Surrogate-model predictions

Fm-3m ScB12(110) on Pm-3m YZn(100) / estimated r2SCAN+rVV10 / W_sep: 4.09 J m⁻²
film of P2_13 RhSi(110) on I-43m Pd16S7(110) / estimated r2SCAN+rVV10 / W_sep: 3.15 J m⁻²